Learned estimates of DFT results for possibly hypothetical materials (not first-principles results)

Within an ML model of the study of adsorption in HSE06+D4 (starting from r2SCAN's structures), a (11-1)-oriented Ba2HfO4 surface in Cm, No. 8 is found to have an energy change on fluorine adsorption using the HSE06 hybrid functional with Grimme's D4 dispersion of 0.03 eV. a (210)-oriented palladium diantimonide surface in Pa-3, No. 205 was studied in ML-RPBE, where its DFT-RPBE adsorption energy E_ads of C equals 4.17 eV.